Machine-learning estimates, not calculations

With ML-HSE06, we obtain for a Nb-on-W substitution neighboring a Mg-on-W substitution in 2H-tungsten(IV) selenide (#194) an Eb (energy cost of separating the pair) for neutral defects of 0.48 eV.

With ML-HSE06, we obtain for the Li interstitial neighboring a Nb-on-Ga substitution in monoclinic gallia an Eb (energy cost of separating the pair) for Nb(Ga)^0 + Li(i)^+ → (Nb(Ga)-Li(i))^+ of 0.1 eV.

With estimated HSE06, we obtain for Ta migration by the interstitial mechanism in Si3N4 (P63/m) (β-phase, charge +1) a migration barrier of 0.95 eV.

With surrogate HSE06, we obtain for P on Si's site next to interstitial Li in 4H-SiC (P63mc) (remark: shallow levels aren't counted) a (2+/0) charge transition level below the CBM of 0.74 eV.

With ML-estimated HSE06, we obtain for a Cl-on-N substitution neighboring a Ba-on-Al substitution in wurtzite aluminium nitride (#186) (remark: shallow levels aren't counted) a (2+/+) charge transition level above the VBM of 0.68 eV.

Calculations on the Fe interstitial neighboring the F interstitial in cubic yttrium(III) oxide (#206) with estimated HSE06 yield an Eb (energy cost of separating the pair) for F(i)^- + Fe(i)^3+ → (F(i)-Fe(i))^2+ of 1.22 eV.

With estimated HSE06, we obtain for an In-site vacancy neighboring a Be-on-In substitution in cubic indium sesquioxide an Eb (energy cost of separating the pair) for Be(In)^- + V(In)^2- → (Be(In)-V(In))^3- of 0.09 eV.

Calculations on C on B's site next to Zn on B's site in h-BN (P63/mmc) with ML-HSE06 yield an Eb (energy cost of separating the pair) for C(B)^0 + Zn(B)^- → (C(B)-Zn(B))^- of 0.42 eV.

Calculations on P on Si's site next to Sc on Si's site in Si2N2O (Cmc21) with ML-estimated HSE06 yield an Eb (energy cost of separating the pair) for P(Si)^+ + Sc(Si)^0 → (P(Si)-Sc(Si))^+ of 0.6 eV.

Calculations on migration of the Si(C)–V(C) pair in rocksalt tantalum(IV) carbide (#225) with ML-estimated r2SCAN yield a migration barrier of 3.97 eV.

Calculations on the Cr interstitial neighboring a Ni-on-Ga substitution in zincblende gallium monoarsenide with ML-predicted HSE06 (remark: shallow levels aren't counted) yield a (0/-) charge transition level above the VBM of 1.29 eV.

With ML-predicted HSE06, we obtain for a Cu-on-Hf substitution neighboring a C-on-O substitution in ferroelectric orthorhombic hafnium dioxide an Eb (energy cost of separating the pair) for C(O)^2- + Cu(Hf)^3- → (C(O)-Cu(Hf))^5- of -0.74 eV.

Calculations on the H interstitial neighboring the Fe interstitial in theta-aluminium oxide with ML-estimated HSE06 yield an Eb (energy cost of separating the pair) for neutral defects of 2.39 eV.

Calculations on the Na interstitial neighboring the Cl interstitial in diamond cubic elemental silicon with ML-estimated HSE06 yield an Eb (energy cost of separating the pair) for Cl(i)^0 + Na(i)^+ + e⁻ → (Cl(i)-Na(i))^0 of 0.6 eV.

With ML-HSE06, we obtain for the Li interstitial neighboring a Ta-on-Zn substitution in B4 zinc monoxide (remark: shallow levels aren't counted) a (3+/2+) charge transition level above the VBM of 1.72 eV.

With surrogate HSE06, we obtain for the Fe interstitial neighboring a Ge-on-Be substitution in wurtzite beryllium monoxide (remark: shallow levels aren't counted) a (2-/4-) charge transition level above the VBM of 9.09 eV.